Surrogate-model predictions

* Cr(110)/Al-terminated AlB2(0001): estimated r2SCAN+rVV10 (remark: this method has passed no lab check, and failed one on pairs that react) work of separation 4.2 J/m²
* film of Pm-3m ZrIr3(100) on Fm-3m YSe(100): estimated r2SCAN+rVV10 work of separation 3.5 J/m²
* I4/mmm NbGa3(112) on 4H SiC(11-20): estimated r2SCAN+rVV10 (remark: this method failed a lab check: work of separation) work of separation 2.6 J/m²
* film of P63/mmc Tl(0001) on Fddd TiGe2(010): estimated r2SCAN+rVV10 work of separation 1.1 J/m²
* film of I-42d SiO2(110) on P63mc CdS(11-20): estimated r2SCAN+rVV10 work of separation 0.9 J/m²
* film of P-3m1 SiTe2(0001) on P213 RhSi(111): estimated r2SCAN+rVV10 work of separation 2.1 J/m²
* film of Fm-3m TiC(100) on I4/mmm Ca4Bi2O(001): estimated r2SCAN+rVV10 (remark: this method failed a lab check: work of separation) work of separation 0.7 J/m²
* Pm-3m Fe4N(110) on Pm-3m VTc(111): estimated r2SCAN+rVV10 work of separation 5.2 J/m²
* Pm-3m TiIr3(111) on Pm-3m PrHg(111): estimated r2SCAN+rVV10 work of separation 3.3 J/m²
* film of P63/mmc Al5C3N(0001) on P63/m AcCl3(10-10): estimated r2SCAN+rVV10 work of separation 0.2 J/m²
* film of Fm-3m Ac(100) on Pm-3n W(100): estimated r2SCAN+rVV10 work of separation 3.2 J/m²
* film of P6/mmm ZrB2(11-20) on P4/mmm NbRu(101): estimated r2SCAN+rVV10 work of separation 4.6 J/m²
* film of Pm-3m SmRh(111) on Pm-3m AuZn(111): estimated r2SCAN+rVV10 work of separation 3 J/m²
* Al(001) on LaB6(111) (calcium hexaboride structure): estimated r2SCAN+rVV10 (remark: this method has passed no lab check, and failed one on pairs that react) work of separation 1.4 J/m²
* C2/c Li3TaO4(001) on I4/mcm KN3(001): estimated r2SCAN+rVV10 work of separation 0.5 J/m²
* film of Fm-3m Th(111) on Fm-3m NdN(100): estimated r2SCAN+rVV10 (remark: this method failed a lab check: work of separation) work of separation 1.8 J/m²
* film of I4/mmm TiAl3(112) on P212121 GeF2(100): estimated r2SCAN+rVV10 (remark: this method failed a lab check: work of separation) work of separation 1.3 J/m²
* film of Pm-3m NbIr3(110) on P6/mmm ThNi2(10-11): estimated r2SCAN+rVV10 work of separation 4.9 J/m²
* film of Cmcm YGe3(010) on Fdd2 Y3Ge5(011): estimated r2SCAN+rVV10 work of separation 2.1 J/m²
* film of Pbam Ca2SnO4(101) on R3m BaTiO3(11-20): estimated r2SCAN+rVV10 work of separation 1.1 J/m²
* film of F-43m BeS(111)A on R-3m Bi2Se3(0001): estimated r2SCAN+rVV10 work of separation 0.3 J/m²
* Fm-3m Cs2GeF6(110) on F-43m BN(110): estimated r2SCAN+rVV10 work of separation 0.4 J/m²
* film of P4/mbm Hf3Ge2(111) on Pna21 ZnSiN2(100): estimated r2SCAN+rVV10 (remark: this method failed a lab check: work of separation) work of separation 3 J/m²
* I4/mmm TiAl3(101) on I4/mmm NbGa3(112): estimated r2SCAN+rVV10 work of separation 3 J/m²